formula & symmetry & theory & estimated electronic band gap [eV] \\
\hline
Zr3TaMn3Rh2O18 & C2/c & ML-HSE & 1.82 \\
Pb$_2$MgGe$_2$O$_7$ & P4$_2$/mnm, #136 & ML-HSE & 4.04 \\
TcHg7PtAs6P6 & R3 & ML-HSE & 0.00 \\
K$_2$La$_2$TiSnO$_8$ & P4/nmm, #129 & an ML model of an optimally tuned hybrid with spin-orbit coupling & 5.15 \\
Cs5Mn2FeAuBr13 & P63/m & ML-HSE & 1.58 \\
CsAlGe₄Se₁₀ & I4̄, no. 82 & ML-HSE & 2.88 \\
Rb$_3$MgHg$_2$F$_9$ & F$\bar{4}$3m, #216 & ML-HSE & 3.84 \\
Ag$_2$SnV$_3$S$_6$ & P$\bar{6}$2m, #189 & ML-HSE & 0.00 \\